Approximate values: calculated results with some random noise added.

For reference, the approximate HSE06 metastable (4+/5+) level's depth below the conduction band minimum for a carbon dopant on an oxygen site in monoclinic HZO (#7, an ordered alloy) (remark: the host may rearrange around C_O(+4)) is 3.73 eV.
Based on approximate HSE06, the metastable (4-/3-) level's depth below the conduction band minimum for a gallium dopant on a hafnium site paired with a gallium dopant on a hafnium site in monoclinic HZO (#7, an ordered alloy) (remark: some electrons of Ga_Hf–Ga_Hf(-4) may be the host's own) is estimated at 0.6 eV.
Based on approximate HSE06, the metastable (1+/2+) level's depth below the conduction band minimum for F on O's site next to a vacancy of Sr in tetragonal SrTiO3 (I4/mcm) (remark: sensitive to the host's soft mode; the perfect host can distort, which the reference lacks; the host may rearrange around F_O–v_Sr(+2); a lower state of F_O–v_Sr(+2) may be missing) is estimated at about 2.51 eV.
Going by approximate HSE06, the metastable (3-/2-) level's depth below the conduction band minimum for a lanthanum dopant on an aluminum site paired with a germanium dopant on an aluminum site in alpha-alumina (remark: some electrons of Ge_Al–La_Al(-3) may be the host's own) should be 1.1 eV.
For C on As's site next to C on As's site in CuAu-I ordered InGaAs2 (P-4m2, an ordered alloy) (remark: the host may rearrange around C_As–C_As(0)), we find the approximate HSE06 metastable (0/1+) level's depth below the conduction band minimum to be 0.3 eV.
The metastable (1+/2+) level's depth below the conduction band minimum for a phosphorus-site vacancy paired with a tellurium dopant on a phosphorus site in zincblende gallium phosphide (#216) (remark: Te_P–v_P can rearrange into a lower defect), according to approximate HSE06, is 1.22 eV.
When an indium-site vacancy paired with a molybdenum dopant on an indium site in bixbyite indium oxide (#206) is treated with approximate HSE06, the metastable (0/1+) level's depth below the conduction band minimum is 1.58 eV.
In approximate HSE06, the metastable (2-/1-) level's depth below the conduction band minimum associated with a titanium dopant on a silicon site paired with a silicon-on-nitrogen antisite defect in β-silicon nitride (#176) is 1.4 eV.
In approximate HSE06, the metastable (0/1+) level's depth below the conduction band minimum associated with Ge on Ga's site next to interstitial H in wurtzite GaN (P63mc) is about 2.0 eV.
